Approximate values from a learned model:

amorphous Ge0.53B0.47Ox by ML-r²SCAN+rVV10 (remark: a learned potential made the glass) => material density 2.95 g cm⁻³
amorphous Zn61W25Ga14 oxide by ML-r²SCAN+rVV10 (remark: a learned potential made the glass) => material density 5.88 g cm⁻³
amorphous Ti0.78Nb0.16Pb0.06Ox by ML-r²SCAN+rVV10 (remark: a learned potential made the glass) => material density 4.44 g cm⁻³
amorphous La41Sr31Al28 oxide by ML-r²SCAN+rVV10 (remark: a learned potential made the glass) => material density 4.98 g cm⁻³
amorphous Zr0.45Al0.29La0.17Ti0.09Ox by ML-r²SCAN+rVV10 (remark: a learned potential made the glass) => material density 4.97 g cm⁻³
amorphous Ta0.48Mg0.31Ba0.21Ox by ML-r²SCAN+rVV10 (remark: a learned potential made the glass) => material density 6.45 g cm⁻³
amorphous K38Al37Ni25 oxide by ML-r²SCAN+rVV10 (remark: a learned potential made the glass) => material density 3.03 g cm⁻³
amorphous La48In32Si20 oxide by ML-r²SCAN+rVV10 (remark: a learned potential made the glass) => material density 5.82 g cm⁻³
amorphous Fe0.64B0.16Co0.15Si0.05 by ML-DFT (r2SCAN) (remark: a learned potential made the glass) => material density 7.41 g cm⁻³
amorphous P53Hf47 oxide by ML-r²SCAN+rVV10 (remark: a learned potential made the glass) => material density 5.11 g cm⁻³
amorphous Se0.81Si0.11Ge0.08 by ML-r²SCAN+rVV10 (remark: a learned potential made the glass) => material density 3.89 g cm⁻³
amorphous Si0.52Al0.3La0.15B0.03Ox by ML-r²SCAN+rVV10 (remark: a learned potential made the glass) => material density 3.18 g cm⁻³